Calculated results with some random noise added

[approximate hybrid DFT (HSE06)] alpha-Al₂O₃, substitutional C on the Al site adjacent to substitutional N on the O site (C_Al–N_O) (remark: C_Al–N_O(+4) has rearranged away from the named sites): (+4/0) defect level above the top of the valence band = 1.02 eV